Crystal; Space group; Theory; Predicted band gap with SOC [eV]
N2TeS2; C2/m; ML-r²SCAN+rVV10; 0.9